These calculated values have been blurred a little, so none is exact

[approximate HSE06] InGaZnO4 (P2/m), nearest-neighbour configuration of Ga on the Zn sublattice and Sn occupying one In site, an ordered alloy: neutral binding energy = -0.04 eV
[approximate HSE06] silicon, Sn_Si-Ni_i complex (remark: Sn_Si–Ni_i(0) is lower with its parts further apart): neutral binding energy = 0.02 eV
[approximate HSE06] wurtzite ZnO (P63mc), Ga on Zn's site next to Ga on Zn's site: charge-neutral pair binding energy = -0.17 eV
[approximate HSE06] hafnon (HfSiO4), nearest-neighbour pair of one B atom in place of a host Si atom and the Al-on-Si substitution (remark: Al_Si–B_Si can rearrange into a lower defect): complex binding energy for total charge -1 = 0.01 eV
[approximate HSE06] Hf0.5Zr0.5O2 in hafnia's polar orthorhombic form, with Hf and Zr in alternate (001) planes, complex of C on the O site and a N atom occupying an O site (remark: a level of C_O–N_O may be missing): association energy for C_O(0) + N_O(-1) → C_O–N_O(-1) = 1.27 eV
[approximate HSE06] monoclinic HfO2, Sr_Hf-Y_Hf pair (remark: the host may rearrange around Sr_Hf–Y_Hf(-1); the host may rearrange around Sr_Hf(0)): complex binding energy for total charge -1 = 0.63 eV
[approximate HSE06] m-ZrO2, Y atom occupying a Zr site next to an Y_Zr substitution: fixed-charge binding energy (q = 0) = 0.99 eV
[approximate HSE06] alpha-quartz SiO2 (P3221), substitutional F on the O site adjacent to S occupying one O site (remark: the host may rearrange around F_O–S_O(+2)): fixed-charge binding energy (q = +2) = -0.73 eV
[approximate HSE06] zinc-blende SiGe, vacancy of Ge next to a vacancy of Si, an ordered alloy (remark: v_Ge–v_Si can rearrange into a lower defect; v_Ge(-2) can rearrange into a lower defect): binding energy (positive if they attract) (v_Ge(-2) + v_Si(-1) → v_Ge–v_Si(-3)) = 1.76 eV
[approximate HSE06] wurtzite AlN, Mg at an Al site beside Be replacing an Al atom: binding energy for all-neutral constituents = 0.14 eV
[approximate HSE06] zinc-blende ZnS, single H interstitial paired with the S monovacancy at nearest-neighbour distance: binding energy (positive if they attract) (v_S(0) + H_i(+1) → v_S–H_i(+1)) = 1.97 eV
[approximate HSE06] 4H-SiC, F substituting for C in the first coordination shell of one B atom in place of a host C atom: equilibrium binding energy at mid-gap = 0.94 eV
[approximate HSE06] bixbyite In2O3, N occupying one O site and C occupying one O site on neighbouring sites (remark: C_O–N_O(+5) may not be converged; C_O(+6) may not be converged; N_O(+5) may not be converged): pair binding energy for a Fermi level at the host's own trapped hole's level = -3.23 eV
[approximate HSE06] rhombohedral LaAlO3, Ca on La's site next to Mg on Al's site: binding energy (positive if they attract) (Ca_La(-1) + Mg_Al(-1) → Ca_La–Mg_Al(-2)) = -0.25 eV
[approximate HSE06] diamond-cubic Ge (Fd-3m), Sb_Ge-Si_Ge complex: association energy for Sb_Ge(+1) + Si_Ge(0) → Sb_Ge–Si_Ge(+1) = 0.41 eV
[approximate HSE06] wurtzite GaN, C_Ga-O_N pair: neutral complex dissociation energy = 1.33 eV
[approximate HSE06] α-Al2O3, nearest-neighbour configuration of the V_Al defect and the Mg_Al substitutional defect (remark: Mg_Al–v_Al(+2) can rearrange into a lower defect; the host may rearrange around Mg_Al–v_Al(+2); Mg_Al–v_Al can rearrange into a lower defect; v_Al(+2) can rearrange into a lower defect; the host may rearrange around v_Al(+2); v_Al can rearrange into a lower defect): energy gain upon Mg_Al(0) + v_Al(+2) → Mg_Al–v_Al(+2) = 1.28 eV
[approximate HSE06] zinc-blende GaAs, first-neighbour pair formed by Si on the As sublattice and Cu on the Ga sublattice (remark: Cu_Ga–Si_As can rearrange into a lower defect): complex binding energy, Cu_Ga(-2) + Si_As(-1) → Cu_Ga–Si_As(-3) = -1.18 eV
[approximate HSE06] zircon, ZrSiO4, nearest-neighbour configuration of a vacant Zr site and F substituting for O: complex binding energy for total charge -1 = 1.75 eV
[approximate HSE06] zinc-blende CdTe, Ga on the Cd sublattice with substitutional As on the Te site as its nearest neighbour: binding energy (positive if they attract) (Fermi level at the conduction band's bottom) = 0.83 eV
[approximate HSE06] bulk hexagonal BN, Mg at a B site beside B replacing a N atom: binding energy associated with B_N(0) + Mg_B(+1) → B_N–Mg_B(+1) = 5.18 eV
[approximate HSE06] zinc-blende ZnTe, complex of aluminum on the zinc site and a nitrogen atom occupying a tellurium site: binding energy evaluated at mid-gap = 1.09 eV
[approximate HSE06] zinc-blende InP (F-43m), S on the P site paired with an In vacancy (remark: S_P–v_In(+1) can rearrange into a lower defect; S_P–v_In can rearrange into a lower defect; v_In(0) can rearrange into a lower defect; the host may rearrange around v_In(0); v_In can rearrange into a lower defect): binding energy of the pair in charge state +1 = 0.38 eV
[approximate HSE06] anatase TiO2, N_O-Y_Ti complex: binding energy (attraction positive) for N_O(+2) + Y_Ti(-1) → N_O–Y_Ti(+1) = 0.54 eV
[approximate HSE06] beta-Ga2O3 (C2/m), Cl on O's site next to Hf on Ga's site: binding energy (positive if they attract) (between neutral defects) = -1.11 eV
[approximate HSE06] cubic diamond (C), one C atom in an interstitial position with a single Sn atom replacing C as its nearest neighbour (remark: Sn_C–C_i(+1) may not be converged): binding energy at E_F = the valence band's top = 2.07 eV
[approximate HSE06] bixbyite Y2O3, Ca-on-Y substitution as a nearest neighbour of Hf at a site normally held by Y: binding energy for Ca_Y(0) + Hf_Y(+1) → Ca_Y–Hf_Y(+1) = -0.29 eV
[approximate HSE06] β-Si3N4, phosphorus substituting for silicon beside magnesium replacing a silicon atom: binding energy in the neutral charge state = 4.95 eV
[approximate HSE06] zinc-blende BAs, missing boron atom beside silicon at an arsenic site: complex binding energy for total charge -1 = 0.56 eV
[approximate HSE06] sinoite (Si2N2O), nearest-neighbor pair of a F_O substitution and boron replacing a silicon atom: energy released by the reaction B_Si(-1) + F_O(+1) → B_Si–F_O(0) = 2.75 eV
[approximate HSE06] 2H-WSe2 (P63/mmc), vacant W site beside Ta replacing a W atom: binding energy (positive if they attract) (Ta_W(-1) + v_W(0) + h⁺ → Ta_W–v_W(0)) = 0.77 eV